{"formula": "LiMg7Ni6O16", "sg": "P4122, no. 91", "xc": "ML-r2SCAN+U", "hole mass [m_e]": 5.0}
{"formula": "C4H6P10", "sg": "P21/c", "xc": "ML-r2SCAN+rVV10", "hole mass [m_e]": 1.84}
{"formula": "RbYbO2", "sg": "Cc", "xc": "ML-r2SCAN", "hole mass [m_e]": 3.6}
{"formula": "K2Sr2Te3", "sg": "R-3m", "xc": "ML-r2SCAN", "hole mass [m_e]": 1.20}
{"formula": "Mg6Re3N11", "sg": "Pma2, no. 28", "xc": "ML-r2SCAN", "hole mass [m_e]": 4.2}
{"formula": "ordered Cs2.5Na0.5As", "sg": "P63/mmc, no. 194", "xc": "ML-r2SCAN+rVV10", "hole mass [m_e]": 2.80}
{"formula": "C18H18ClNO", "sg": "P-1", "xc": "ML-r2SCAN+rVV10", "hole mass [m_e]": 9.9}
{"formula": "MnSe6O13", "sg": "R-3, no. 148", "xc": "ML-r2SCAN+U", "hole mass [m_e]": 13.8}
{"formula": "ordered Hg0.25Mg0.75Se", "sg": "R-3c, no. 167", "xc": "ML-r2SCAN+rVV10", "hole mass [m_e]": 0.89}
{"formula": "Ba2AgSbS2F7", "sg": "P21, no. 4", "xc": "ML-r2SCAN", "hole mass [m_e]": 5.1}
{"formula": "InB12H12", "sg": "C2/c", "xc": "ML-r2SCAN", "hole mass [m_e]": 5.6}
{"formula": "C7H11RbO9S", "sg": "P-1, no. 2", "xc": "ML-r2SCAN+rVV10", "hole mass [m_e]": 13.3}
{"formula": "Hg6Bi2Te3O18", "sg": "Immm, no. 71", "xc": "ML-r2SCAN", "hole mass [m_e]": 2.45}
{"formula": "Rb2NpI2Br4", "sg": "I4/mmm, no. 139", "xc": "ML-r2SCAN+rVV10", "hole mass [m_e]": 3.09}
{"formula": "LaGaGe2O7", "sg": "P21/c, no. 14", "xc": "ML-r2SCAN", "hole mass [m_e]": 5.3}
{"formula": "CsLa4AlS2F12", "sg": "I-4m2", "xc": "ML-r2SCAN", "hole mass [m_e]": 4.0}